Approximate values from a learned model for real and hypothetical materials

Sr2Ca(PO4)2 (R-3m) | ML-DFT-PBEsol | static ε$_{r}$: 19.3
TaTi$_{18}$Cu$_{2}$Ir$_{3}$ (No. 187) | ML-DFT-r2SCAN | compression modulus: 145 GPa
a-HfSiO$_{4}$/TiNb interface | ML-DFT-r2SCAN (remark: a learned potential made the glass) | rigid work of separation: 2.79 J/m²
TiC/Ge (110) Schottky junction | ML-r²SCAN with HSE06 band edges (remark: this method failed a lab check) | n-type SBH: 0.46 eV
kieserite (MgSO$_{4}$·H$_{2}$O), N$_\text{O}$, under the most favorable growth conditions for the defect | ML-r²SCAN with HSE06 band edges (remark: further charges may be stable) | defect formation energy with E$_{F}$ halfway between the VBM and CBM: 2.54 eV
a-ZrO$_{2}$/NbNi interface | ML-DFT-r2SCAN (remark: a learned potential made the glass; this method failed a lab check) | Φ$_{m}$,eff: 4.00 eV
BaYCuSe$_{3}$ (No. 63), Cs$_\text{Se}$, under the most favorable growth conditions for the defect | ML-r²SCAN+rVV10 with HSE06 band edges (remark: further charges may be stable) | defect formation energy with E$_{F}$ halfway between the VBM and CBM: 4.01 eV
Li$_{2}$MgSi (No. 215), Li$_\text{Mg}$ | ML-DFT-HSE06 (remark: further charges may be stable) | (1-/0) level relative to the valence band maximum: 0.01 eV
CaFe2O4-type SrSc$_{2}$O$_{4}$, In$_\text{Sc}$ | ML-DFT-HSE06 (remark: further charges may be stable) | (1-/0) level relative to the valence band maximum: 4.73 eV
BaSr$_{2}$AlO$_{4}$F (No. 140), Mg$_\text{Al}$ | ML-r²SCAN with HSE06 band edges (remark: further charges may be stable) | (1-/0) level relative to the valence band maximum: 1.33 eV
Au$_{8}$Ge (No. 148), (01$\bar{1}$2) surface | ML-DFT-r2SCAN | surface energy σ: 0.78 J/m²
NbNiPt$_{6}$ (No. 69) | ML-DFT-r2SCAN | formation energy: -0.41 eV per atom
Gd$_{3}$Co$_{3}$Ga (No. 63) | ML-DFT-r2SCAN | unscreened plasma frequency ω$_{p}$ from the r²SCAN functional: 2.43 eV
bilayer TaOsTe4 | ML-r²SCAN+rVV10 (remark: this method failed a lab check) | work of adhesion (W$_{ad}$): 0.364 J/m²
AlP/AlGaAs (93.75% Al) interface on a (001) GaAs substrate | ML-HSE06 + SOC (remark: this method failed a lab check) | CBM of Al$_{0.9375}$Ga$_{0.0625}$As relative to AlP: 0.48 eV
Na (110) on a scheelite-structured CaMoO$_{4}$ (001) substrate | ML-r²SCAN+rVV10 with HSE06 band edges | n-type SBH: 0.23 eV